Estimated by a model fitted to DFT

According to ML-predicted DFT-HSE06, a defect pair of a Sr-on-Hf substitution and a Si-on-O substitution (Sr$_{\mathrm{Hf}}$–Si$_{\mathrm{O}}$) in ferroelectric orthorhombic HfO$_{2}$ has a complex binding energy ((Si$_{\mathrm{O}}$–Sr$_{\mathrm{Hf}}$)$^{0}$ formed from Si$_{\mathrm{O}}^{2+}$ + Sr$_{\mathrm{Hf}}^{2-}$, > 0 is attractive) of 1.56 eV.